All values below are estimates from a machine-learned model of what the named method would give, not calculations or measurements. Some random noise has been added.

In estimated HSE06, the neutral complex binding energy associated with a complex of one Al atom in an interstitial position and Mn at a site normally held by Si at nearest-neighbour separation in SiGe, ordered as zinc blende (the real alloy is random) is about 2.4 eV.
When the first-neighbour pair formed by the Cr-on-Be substitution and the Cl_i defect in wurtzite BeO is treated with estimated HSE06, the binding energy (neutral pair relative to its separate neutral parts, positive if bound) is about 6.0 eV.
For the first-neighbour pair formed by one N atom in an interstitial position and the Cl interstitial in WS2 (P63/mmc), we find the estimated HSE06 binding energy (cost of moving the two defects far apart, all species neutral) to be 0.52 eV.
We consider a single N interstitial added to a vacancy whose nearest neighbours include four Sn in Ge, for which the estimated HSE06 trap binding energy (last interstitial only, all species neutral, positive if trapped) is about 3.31 eV.
Note on the Zn-on-Si substitution at the plane of contact between ErAs and Si(001) (remark: an idealized interface): segregation energy per atom (most stable interface position minus a position inside the semiconductor) with estimated r2SCAN is -2.33 eV.
The estimated r2SCAN functional places the segregation energy per atom (most stable interface position minus a position inside the semiconductor) for the B-on-Ge substitution at the buried interface of TiSi2 (C54)-covered Ge(111) (remark: an idealized interface) at -1.17 eV.
Modelling interstitial Hf immediately neighbouring the Fe interstitial in Ge with estimated HSE06, one finds that the defect-pair binding energy (all species neutral, positive for attraction) is 2.03 eV.
The short answer is that the estimated HSE06 defect-pair binding energy (all species neutral, positive for attraction) for Nb on the C sublattice as a nearest neighbour of one H atom in place of a host C atom in C (Fd-3m) is about 9.34 eV.
The estimated HSE06 value of the complex binding energy (sum of the two neutral formation energies minus that of the neutral pair) for substitutional Sc on the Ge site immediately neighbouring the C-on-Ge substitution in SiGe is 0.2 eV.
Within estimated HSE06, the stepwise interstitial binding energy for a monovacancy with two Bi substituted in its first shell in germanium after capturing a single F interstitial (remark: all defects neutral) comes to about 1.44 eV.
Estimated r2SCAN+rVV10 relaxed work of separation (cost per unit area of detaching the film, with the impurity on the more favourable face) for the In(101)/tetragonal zirconia-type ZrO2(101) boundary decorated with Zr at 2.6 atoms per nm² (remark: this method failed a lab check: a work of adhesion's change between two substrates): about 1.05 J/m2.
Property: interfacial work of separation (both surfaces relaxed, impurity retained by the one that binds it more strongly); system: the interface between Sr(111) and N-ended ε-Fe2N-type Ta2N(-12-11) containing B at 5.9 atoms per nm² (remark: not checked against measurements); estimated r2SCAN value: 2.10 J/m2.
We consider an interface between Zr2Cu and Si(111) containing the F interstitial (remark: an idealized interface), for which the estimated r2SCAN bulk-to-interface transfer energy (dopant energy at the best interface site minus that in the semiconductor) is -2.2 eV.
Going by estimated HSE06, the neutral-pair binding energy (positive when the pair is more stable than its separate neutral parts) for the nearest-neighbour pair of one Te atom in place of a host O atom and one C atom in an interstitial position in β-Ga2O3 should be about -0.8 eV.
